Machine-learning estimates, not calculations

Crystal, Method, Remark, Work of separation [J/m²]
Re(0001)/SiC(10−10) (4H type), ML-estimated r²SCAN+rVV10, this method failed its lab check, 3.62
ZrW2(110)/Mg(0001) junction, ML-estimated r²SCAN+rVV10, -, 2.88
R-3m KErS2(10-14) on Pm-3m CsCl(110), ML-estimated r²SCAN+rVV10, -, 0.45
ScPt3(100)/MgI2(01-11) junction, ML-estimated r²SCAN+rVV10, this method failed a lab check: work of separation, 1.16
K2HgO2(001)/BaAl2O4(0001) junction, ML-estimated r²SCAN+rVV10, -, 0.9
CoGa3(100)/BaCeO3(010) junction, ML-estimated r²SCAN+rVV10, this method failed a lab check: work of separation, 1.42
ZnGa2O4(110)/K2UO4(001) junction, ML-estimated r²SCAN+rVV10, -, 0.81
P21/c MoO2(010) on P-3m1 BaMg2Sb2(0001), ML-estimated r²SCAN+rVV10, this method failed a lab check: work of separation, 1.02
PdSi(101)/Zr2Ni(211) junction, ML-estimated r²SCAN+rVV10, -, 3.63
Sb(0001)/rock salt-structured ZrC(001), ML-estimated r²SCAN+rVV10, "this method has passed no lab check, and failed one on pairs that react", 0.77
BaHfN2(001)/CuAlTe2(110) junction, ML-estimated r²SCAN+rVV10, -, 0.62
TiGa3(112)/Y2Si2O7(110) junction, ML-estimated r²SCAN+rVV10, this method failed a lab check: work of separation, 0.92